Machine-learning estimates, not calculations

{"formula": "P42/mnm TaO2(110) on Pm-3m SrZrO3(110)", "xc": "surrogate r²SCAN+rVV10", "remark": "this method failed a lab check: work of separation", "work per unit area to separate the interface into two free surfaces [J/m2]": 1.4}
{"formula": "Pm-3m NdCd(110) on Pnma SrRuO3(100)", "xc": "surrogate r²SCAN+rVV10", "work per unit area to separate the interface into two free surfaces [J/m2]": 3.6}